Estimates, from a fitted model

# ML-estimated formation enthalpy [eV/atom]; ML-estimated Debye temperature [K]
K5Mn2Cl9 | -2.03, 230
TbTi4As3 | -1.08, 378
Li3Bi3H6WO12 | -1.51, 292
W2SeO8 | -1.77, 279
Al3.89C2.61N0.39 | -0.42, 792
SiPd2O4 | -1.66, 393
IF3 | -1.33, 174
orthorhombic Na2FeF5 [Immm] | -2.81, 397
YGeF7 [P21] | -3.46, 354
RbGeAsO5 | -1.88, 390
Ba2Sm2Co4O11 | -2.35, 400
CaOs2P2 [I4/mmm] | -0.70, 333
CsK2InV2O8 | -2.36, 319
Na3GaF6 | -3.06, 412
CoBH4O4F | -1.61, 474
Fe3.09Mo9.91 | 0.03, 422
VInPd4 | -0.35, 282
CaAl | -0.30, 373
Na2Ge4S9 | -0.70, 237
Na2SnS3 | -1.01, 234
SrAsF5 | -3.06, 275
TlBr3 | -0.58, 104
ScSiNiGe2 | -0.59, 376
La4ZnO7 | -3.43, 375